Predictions of a model fitted to DFT

formula & space group & method & reflectance (450 nm) [%] \\
\hline
monoclinic La₂Y₄Ti₃Ga₁₂ & P2₁/m & ML-r2SCAN & 49.3 \\
tetragonal ScRh₆Sn & P4/mmm & ML-r2SCAN & 59.7 \\
orthorhombic Y₂Au₅Hf₄ & Cmcm & ML-r2SCAN & 47.2 \\
ScVInCo & P4/mbm & ML-r2SCAN & 53.2 \\
cubic La₄Cu₁₀AgPd₁₄Au₄ & Im-3m & ML-r2SCAN & 51.4 \\
orthorhombic Zr₃NbIn₂ & Cmmm & ML-r2SCAN & 53.4 \\
tetragonal LaRu₂Sb₂ & P4/nmm & ML-r2SCAN & 41.5 \\
triclinic SrRh₂InSi & P-1 & ML-r2SCAN & 48.1 \\